Learned estimates of DFT results for real and hypothetical materials (not first-principles results).

We ran ML-r²SCAN on LaNi₂Al₂ (I4/mmm, tetragonal) and found that its θCW is 89 K.